Estimated by a model fitted to DFT

| Compound | Method | Remark | Result |
|---|---|---|---|
| P42/mnm IrO2(110) on P63/mmc Mg(10-10) | surrogate r2SCAN+rVV10 | - | work per unit area to separate the interface into two free surfaces 3.72 J m⁻² |
| tetragonal TaTe4(100)/hexagonal AuSn(10-11) junction | surrogate r2SCAN+rVV10 | - | work per unit area to separate the interface into two free surfaces 0.76 J m⁻² |
| Pm-3m YPt3(100) on I41/a CaWO4(001) | surrogate r2SCAN+rVV10 | this method failed a lab check: work of separation | work per unit area to separate the interface into two free surfaces 1.07 J m⁻² |
| cubic Nb3Ge(111)/hexagonal Hf(0001) junction | surrogate r2SCAN+rVV10 | - | work per unit area to separate the interface into two free surfaces 3.73 J m⁻² |
| C2/c BiO2(111) on I-42d ZnCN2(110) | surrogate r2SCAN+rVV10 | - | work per unit area to separate the interface into two free surfaces 0.83 J m⁻² |
| AlB2-type ThNi2(10-10)/tetragonal NbPd3(001) junction | surrogate r2SCAN+rVV10 | - | work per unit area to separate the interface into two free surfaces 4.52 J m⁻² |
| tetragonal YSi2(101)/cubic ScPdSb(110) junction | surrogate r2SCAN+rVV10 | this method failed a lab check: work of separation | work per unit area to separate the interface into two free surfaces 1.87 J m⁻² |
| rhombohedral Bi(0001)/orthorhombic BaI2(001) junction | surrogate r2SCAN+rVV10 | this method failed a lab check: work of separation | work per unit area to separate the interface into two free surfaces 0.25 J m⁻² |
| tetragonal NbP(101)/orthorhombic CsCuO(110) junction | surrogate r2SCAN+rVV10 | this method failed a lab check: work of separation | work per unit area to separate the interface into two free surfaces 0.55 J m⁻² |
| β-Mn-type Mo3Al2C(100)/orthorhombic TiSi(110) junction | surrogate r2SCAN+rVV10 | - | work per unit area to separate the interface into two free surfaces 3.51 J m⁻² |
| orthorhombic Nb2C(100)/C40 TaGe2(10-11) junction | surrogate r2SCAN+rVV10 | - | work per unit area to separate the interface into two free surfaces 4.03 J m⁻² |
| cubic YIr2(111)/body-centered tetragonal In(101) junction | surrogate r2SCAN+rVV10 | - | work per unit area to separate the interface into two free surfaces 3 J m⁻² |
| orthorhombic SnS(100)/TiSi2-type RuAl2(001) junction | surrogate r2SCAN+rVV10 | - | work per unit area to separate the interface into two free surfaces 1.22 J m⁻² |
| Pt(001) on Ni2B(101) (CuAl2 structure) | surrogate r2SCAN+rVV10 | this method has passed no lab check, and failed one on pairs that react | reversible work per unit area to separate the interface into two free surfaces 4.34 J m⁻² |
| hexagonal AlB2(10-12)/tetragonal InGaSb2(112) [zincblende (110)] junction | surrogate r2SCAN+rVV10 | this method failed a lab check: work of separation | work per unit area to separate the interface into two free surfaces 1.34 J m⁻² |
| cubic LaPd3(100)/tetragonal CuGaTe2(110) junction | surrogate r2SCAN+rVV10 | this method failed a lab check: work of separation | work per unit area to separate the interface into two free surfaces 1.85 J m⁻² |